Output of a DFT surrogate (not simulated directly)

1. PtSiSb in Pbca, Eu on Sb's site: ML-HSE06 hybrid DFT (remark: further charges may be stable) (0/-) level relative to the valence band maximum 0.1 eV